{"formula": "hexagonal La₂AlRh", "sg": "P6₃/mmc", "xc": "ML-r2SCAN meta-GGA", "incompressibility [GPa]": 45.9}